Task: estimate the ML-r²SCAN with HSE06 band edges result for the Mg_Ga defect in tetragonal ordered Ga₀.₅Al₀.₅P in #115 (remark: further charges may be stable).
Answer: transition level above valence band (0/-1) 0.05 eV

Task: estimate the ML-r²SCAN with HSE06 band edges result for TaPd₃ on InGaAs₂(001) (remark: this method failed a lab check).
Answer: electron barrier 0.02 eV

Task: estimate the ML-DFT (r2SCAN) result for tetragonal Mg₁₂HgH₃Ir₂Os₆ in #123.
Answer: phonon-limited resistivity at 300 K 12.6 μΩ cm

Q: What does ML-DFT-PBEsol give for monoclinic Sr₂ZnSnN in #11?
A: The shear modulus is 23.1 GPa.